- HfZrGe2 (space group P4/nmm): ML-r2SCAN shear elastic modulus 65 GPa
- Cs2Ba3Mg2Cd6As20 (space group C2/c): ML-r²SCAN+rVV10 shear elastic modulus 21.6 GPa
- tetragonal Tl2AsCl5 (space group I4mm): ML-r²SCAN+rVV10 shear elastic modulus 7.4 GPa
- monoclinic MoSe3 (space group P2_1): ML-r²SCAN+rVV10 shear elastic modulus 20.2 GPa
- monoclinic Ag3Al2GaSe6 (space group C2): ML-r²SCAN+rVV10 shear elastic modulus 16.5 GPa
- cubic Sc3Ta11ReAu12N (space group P23): ML-LDA shear elastic modulus 73 GPa
- LaAl3Si (space group I4mm): ML-PBEsol shear elastic modulus 29.2 GPa
- tetragonal Zn5OTe4 (space group I-4m2): ML-r2SCAN shear elastic modulus 23.7 GPa
- CdZnAsI (space group Pna21): ML-r²SCAN+rVV10 shear elastic modulus 12.7 GPa
- orthorhombic Sc9ZnFe3IrPd6 (space group Cmmm): ML-r2SCAN shear elastic modulus 44.1 GPa
- tetragonal YMgAlAg3 (space group I4mm): ML-r2SCAN shear elastic modulus 29.6 GPa
- cubic BiCrCo (space group P2_13): ML-r²SCAN+rVV10 shear elastic modulus 41.6 GPa
- triclinic BiMnAsO5 (space group P-1): ML-r2SCAN shear elastic modulus 31.7 GPa
- trigonal Ti4Sn2CN (space group P-3m1): ML-r2SCAN shear elastic modulus 89 GPa
- rhombohedral HoHBr (space group R-3m): ML-r²SCAN+rVV10 shear elastic modulus 20.0 GPa
- monoclinic Zr6Pb2C3Bi4 (space group C2/m): ML-r2SCAN shear elastic modulus 23.1 GPa
- orthorhombic NaLa6P2C4 (space group P222_1): ML-r²SCAN+rVV10 shear elastic modulus 30.4 GPa
- monoclinic La8MgCo4 (space group C2/m): ML-r2SCAN shear elastic modulus 11.2 GPa
- tetragonal Sr5Sn2O9 (space group P4_2/mnm): ML-r2SCAN shear elastic modulus 54 GPa
- orthorhombic Ni5Pd2 (space group Ibam): ML-r2SCAN shear elastic modulus 73 GPa
- orthorhombic Ti3V4N8 (space group Cmce): ML-r2SCAN shear elastic modulus 198 GPa
- hexagonal Y2Co3Sb (space group P6_3/mmc): ML-r2SCAN shear elastic modulus 45.7 GPa
- monoclinic Li4RhTiO6 (space group C2): ML-r2SCAN shear elastic modulus 67 GPa
- orthorhombic MgCeVS4 (space group Imma): ML-r2SCAN shear elastic modulus 23.1 GPa